Estimates, from a fitted model

For each compound: ML-estimated band gap [eV]; ML-estimated formation enthalpy [eV/atom]; ML-estimated Debye temperature Θ_D [K]; ML-estimated thermal conductivity k [W/mK]
CsErHgTe3 1.72 -1.1 127 0.51
ZnHo2Se4 1.86 -1.7 224 1.99
La2Al0.33SbSe4.6S0.4 1.27 -1.6 216 0.59
Rb0.04Cs0.96CeCdSe3 2.38 -1.6 156 0.85
Cu0.465Ga0.43Ge0.452Sn0.113S2 (space group I-42d) 2.29 -0.63 312 2.23
CoO2SY 1.47 -2.3 364 3.85
Al0.3Cd0.55Sb0.45Te0.7 1.11 -0.37 172 0.93
CaNb2S6 1.37 -1.3 275 2.67
Sr2SnTe2S2 1.30 -1.4 194 0.75
Sr0.1Hg0.9O 2.21 -0.75 160 1.27
Ge3Mg4P6Sb4Zn5 0.97 -0.33 304 2.42
Cs2PbF3.8Br2.2 2.96 -2.1 117 0.54
Ba3NaEu3Si5.95Ge0.05O20 3.22 -3.3 391 3.10
Li2O7Si2Sr2 (space group P6_122) 6.92 -3.1 512 1.89
KLuO12P4 7.63 -2.8 405 2.16
Lu3Na2Nb2O12Rb3 4.29 -3.0 343 1.15
LuZnAsO 1.79 -1.9 282 2.83
Er4O4Se3 1.82 -3.1 268 3.20
Zn0.75Be0.25Se 3.20 -0.9 304 5.7
LiMgNaS2 4.22 -1.5 415 2.77
Ga0.8SbAl0.2 0.93 -0.24 275 13.2
Cs2Sn3(SbO5)2 3.30 -1.8 326 1.62
In32Rh6S21 1.31 -0.57 226 2.98
CsNbO7S2 3.80 -2.0 259 1.52